Estimates for ideal, clean interfaces

| Compound | Functional | Ideal work of separation [J m-2] |
|---|---|---|
| hexagonal tungsten mononitride (10-12) grown on rhombohedral Bi4Se3(0001) | estimated r²SCAN+rVV10 | 2.31 |